Estimates, from a fitted model

compound | ML-estimated Young's modulus E [GPa]
SrH2C2S5 = 26.9
Ni0.7Cu0.3 = 192
Y₂Cu₇ = 95
PdRh5 = 311
Ti₀.₁Ta₀.₉C = 523
Sr(HO)₂ = 48.4
Zr₅Ga₃ = 162
cubic Dy₃Nb₀.₁₁Ta₀.₈₉O₇ (space group Fm3̄m) = 209
ZrHgH₂N₅ = 56
Mg₃Cu(CN)₃ = 88
Li₂Si₇H₂₇O₉ = 17.9
CsGdO₂ = 101
TiHfCAs = 265
Zr₆ErSiC₄ = 263
Ti₀.₉₁Nb₀.₀₉ = 100
Nb₂TlC = 212
Ti₃Si₀.₁₄Ge₀.₈₆C₂ = 319
Ta3Ti2C4N (space group Fm-3m) = 497
Au3GaC = 80
Be₁₂Ru = 293
MgNiGa₅ = 97
Ge7Co16Cu6 = 202
Cu₀.₅Ge₀.₅ = 123
Ti0.9Nb0.1C = 469